Output of a DFT surrogate for known or invented materials:

Compound; Space group; Functional; Ionization energy [eV]
(0001) HfPb2N4 surface; P-3m1; ML-r2SCAN; 6.0
(110) KRb4PaTlSbO8 surface; P1; ML-r2SCAN+U; 3.7